Neural-network predictions for real and hypothetical materials (not simulated directly).

ML-r²SCAN+rVV10 with HSE06 band edges run on Bi2Se3 monolayer contacted by Ti3C2Cl2 (remark: this method failed a lab check) finished: barrier height ΦBn = -0.62 eV